Machine-learning estimates, not calculations

{"formula": "HfZrO4", "sg": "Pc", "case": "Si on O's site next to interstitial H, an ordered alloy", "xc": "ML-predicted HSE", "binding energy (positive if they attract) (between neutral defects) [eV]": 2.83}
{"formula": "m-hafnium oxide", "case": "pair made of a Hf interstitial and a substitutional Sn impurity at the Hf site", "xc": "surrogate HSE", "remark": "shallow levels aren't counted", "transition level above valence band (+4/+2) [eV]": 3.01}
{"formula": "α-alumina", "sg": "No. 167", "case": "pair made of a substitutional Sc impurity at the Al site and a substitutional F impurity at the O site", "xc": "estimated HSE", "binding energy (positive if they attract) (F_O(+1) + Sc_Al(0) → F_O–Sc_Al(+1)) [eV]": 0.18}
{"formula": "β-gallium oxide", "sg": "No. 12", "case": "pair made of a substitutional Cd impurity at the Ga site and a substitutional B impurity at the Ga site", "xc": "ML-predicted HSE", "binding energy (positive if they attract) (B_Ga(+1) + Cd_Ga(+1) → B_Ga–Cd_Ga(+2)) [eV]": 0.33}
{"formula": "3C-SiC", "sg": "F-43m", "case": "Be on C's site next to P on C's site", "xc": "ML-HSE", "binding energy (positive if they attract) (Fermi level at the valence band's top) [eV]": 0.04}
{"formula": "yttrium oxide", "sg": "No. 206", "case": "diffusion of interstitial P, bixbyite, singly negative", "xc": "ML-predicted r²SCAN", "migration barrier [eV]": 1.39}
{"formula": "wurtzite aluminum nitride", "sg": "No. 186", "case": "pair made of a H interstitial and a substitutional P impurity at the N site", "xc": "ML-estimated HSE", "binding energy (positive if they attract) (between neutral defects) [eV]": 0.3}